Estimates for ideal, clean interfaces

{"compound": "Bi (0001) [R3̄m]/ZrTe (101̄1) [P6̄m2] stack", "method": "ML-estimated r2SCAN+rVV10", "W_sep [J m-2]": 1.14}
{"compound": "Ir (110) [Fm3̄m]/GaPO₄ (101̄2) [P3₁21] stack", "method": "ML-estimated r2SCAN+rVV10", "remark": "this method failed a lab check: work of separation", "W_sep [J m-2]": 1.89}
{"compound": "Mg (101̄0) [P6₃/mmc]/TaBO₄ (110) [I4₁/amd] stack", "method": "ML-estimated r2SCAN+rVV10", "remark": "this method failed a lab check: work of separation", "W_sep [J m-2]": 1.49}
{"compound": "FePt (101) [P4/mmm]/CaMgC₂O₆ (101̄1) [R3̄] stack", "method": "ML-estimated r2SCAN+rVV10", "remark": "this method failed a lab check: work of separation", "W_sep [J m-2]": 0.52}
{"compound": "ScRh₃ (100) [Pm3̄m]/AgScSe₂ (101̄4) [P3̄m1] stack", "method": "ML-estimated r2SCAN+rVV10", "remark": "this method failed a lab check: work of separation", "W_sep [J m-2]": 2.46}
{"compound": "CuAu (110) [P4/mmm]/LuVO₄ (100) [I4₁/amd] stack", "method": "ML-estimated r2SCAN+rVV10", "remark": "this method failed a lab check: work of separation", "W_sep [J m-2]": 0.81}
{"compound": "Pm (0001) [P6₃/mmc]/SrMg (100) [Pm3̄m] stack", "method": "ML-estimated r2SCAN+rVV10", "W_sep [J m-2]": 1.53}
{"compound": "corundum-type Al₂O₃ (011̄2) with a Zr (0001) overlayer", "method": "ML-estimated r2SCAN+rVV10", "remark": "this method failed a lab check: a work of adhesion's change between two substrates", "W_sep [J m-2]": 2.15}
{"compound": "NbTe₄ (111) [P4/mcc]/Os (0001) [P6₃/mmc] stack", "method": "ML-estimated r2SCAN+rVV10", "W_sep [J m-2]": 2.45}
{"compound": "Ni₂Si (001) [Pnma]/GaSb (100) [F4̄3m] stack", "method": "ML-estimated r2SCAN+rVV10", "remark": "this method failed a lab check: work of separation", "W_sep [J m-2]": 1.93}
{"compound": "Ca (110) [Fm3̄m]/InGaP₂ (112) [P4̄m2] [zincblende (110)] stack", "method": "ML-estimated r2SCAN+rVV10", "remark": "this method failed a lab check: work of separation", "W_sep [J m-2]": 2.26}
{"compound": "Cu (110) [Fm3̄m]/RbLaS₂ (0001) [R3̄m] stack", "method": "ML-estimated r2SCAN+rVV10", "remark": "this method failed a lab check: work of separation", "W_sep [J m-2]": 0.32}
{"compound": "ZrPtGe (101) [Pnma]/AsS₂ (100) [P2₁] stack", "method": "ML-estimated r2SCAN+rVV10", "remark": "this method failed a lab check: work of separation", "W_sep [J m-2]": 1.98}
{"compound": "Re-terminated ReB₂ (0001) with an In (101) overlayer", "method": "ML-estimated r2SCAN+rVV10", "remark": "this method has passed no lab check, and failed one on pairs that react", "W_sep [J m-2]": 2.86}
{"compound": "ZrW₂ (110) [Fd3̄m]/AlN (112̄0) [P6₃mc] stack", "method": "ML-estimated r2SCAN+rVV10", "remark": "this method failed a lab check: work of separation", "W_sep [J m-2]": 2.83}
{"compound": "YAlO₃ (010) with a Sn (100) overlayer", "method": "ML-estimated r2SCAN+rVV10", "remark": "this method failed a lab check: a work of adhesion's change between two substrates", "W_sep [J m-2]": 1.25}